Approximate values from a learned model for materials that may not exist.

[ML-r2SCAN+rVV10] amorphous B69Si31 oxynitride with 33% N (remark: a learned potential made the glass): per-atom formation energy = -2.0 eV per atom
[ML-r2SCAN with HSE06 band edges] diamond(111) contacted by HfPt3 (remark: this method failed a lab check): Schottky barrier Φn = 4.3 eV